Read every value below as a machine-learned estimate of what the stated method would give, not as a calculation or measurement. Some random noise has been added.

In this work, the interfacial segregation energy (energy at the preferred interface site, taking the semiconductor interior as zero) for one Nb atom in an interstitial position placed at the WC-on-Si(111) interface (remark: an idealized interface) at the ML-estimated r2SCAN level is -2.2 eV.
Our ML-estimated r2SCAN estimate of the segregation energy (negative when the best interface site is more stable than a site inside the semiconductor) for the Zn-on-Ge substitution at the plane of contact between CaSi and Ge(110) (remark: an idealized interface) is -0.5 eV.
At the ML-estimated r²SCAN+rVV10 level, the relaxed separation energy per unit area for Pd(111) on Hf-ended orthorhombic perovskite-structured SrHfO₃(101) with 6.8e14 Cl atoms per square centimetre where the two meet (remark: this method failed a lab check: a work of adhesion's change between two substrates) is 0.95 J m⁻².
What does ML-estimated HSE06 give for the association energy (neutral pair from neutral constituents, isolated defects minus complex) of Ca on Ge's site next to interstitial B in zinc-blende SiGe (F-43m, an ordered alloy)? 3.4 eV.
[ML-estimated r2SCAN] The relaxed work of separation (cost per unit area of detaching the film, with the impurity on the more favourable face) for rock salt-structured TiN(110) covered first with a sheet density of 2.6e14 B atoms per cm² and then with In(101) (remark: not checked against measurements) is 1.28 J m⁻².
Modelling the Zr₂Si (relaxed from COD 2310931)/Ge(111) interface with Ru at an interstitial site (remark: an idealized interface) with ML-estimated r2SCAN, one finds that the bulk-to-interface segregation energy is -3.7 eV.
We report the ML-estimated r2SCAN separation energy per unit area (after relaxation, impurity kept on the side that minimizes the energy) for an overlayer of Rh(001) on TiO₂(110) (rutile type) with 9.8e14 atoms/cm² of C at the buried interface (remark: not checked against measurements) as 1.0 J m⁻².
Checked the ML-estimated HSE06 E$_{bind}$ (isolated defects minus complex) for neutral pair from neutral constituents for the Pt$_{\mathrm{Ge}}$–Ta$_{\mathrm{Si}}$ pair in zinc-blende SiGe (F$\bar{4}$3m, alloy with ordered site occupancy) and got about 2.2 eV.
Evaluating the work of separation (relaxed, with the impurity staying on whichever surface gives the lower energy) for calcium hexaboride-structured YB₆(111) covered first with 8.7 N atoms per square nanometre and then with Bi(0001) (remark: this method has passed no lab check, and failed one on pairs that react) with ML-estimated r²SCAN+rVV10 gives 0.6 J m⁻².
With the ML-estimated HSE06 functional, the binding energy of the complex (positive if bound) for neutral pair from neutral constituents for interstitial Au next to interstitial C in diamond cubic Si (Fd-3m) works out to 1.42 eV.
In the case of the Pb(111)/B-ended aluminium diboride-structured TaB₂(0001) interface after the addition of N at a coverage of 0.57 ML (remark: this method has passed no lab check, and failed one on pairs that react), the relaxed interfacial work of separation from ML-estimated r²SCAN+rVV10 is 1.1 J m⁻².
For spinel-structured MgGa₂O₄(001) coated with Ru(0001), with Cr impurities at 9.4e14 cm⁻² at the boundary (remark: this method failed a lab check: a work of adhesion's change between two substrates), the ML-estimated r²SCAN+rVV10 relaxed separation work (lower of the values for leaving the impurity on the film or on the substrate) is 2.30 J m⁻².
For an interstitial Cl atom sitting between the Zn (hcp) film and the SiGe(001) surface (remark: an idealized interface), ML-estimated r2SCAN gives the interface segregation energy (referenced to the dopant inside the semiconductor, negative if the best interface site attracts it) as -4.05 eV.
The association energy for neutral defects (> 0 is attractive) obtained with ML-estimated HSE06 for the H(S)–B(W) center in 2H-tungsten disulfide (P63/mmc) is 1.6 eV.
For Mo(110) on C-ended ζ-Fe2N-structured W₂C(110) with 3.8 C atoms per square nanometre trapped beneath the film (remark: this method has passed no lab check, and failed one on pairs that react), the relaxed work of adhesion at the ML-estimated r²SCAN+rVV10 level of theory is about 3.8 J m⁻².
At the ML-estimated r2SCAN level, the segregation energy (negative when the best interface site is more stable than a site inside the semiconductor) for Te on a host lattice site at the buried interface of a-TaYO₄-covered Si(001) (remark: an idealized interface; a learned potential made the glass) is about -1.7 eV.
Result for Au on Si's site next to H on Si's site in zinc-blende SiGe (F-43m, an ordered alloy), ML-estimated HSE06 level, E_bind (positive means attraction) for neutral defects: about 0.8 eV.
Property: binding energy (positive if they attract) (between neutral defects); system: a hydrogen–fluorine defect pair (H_F–Fᵢ) in cubic CaF₂; ML-estimated HSE06 value: about 4.1 eV.
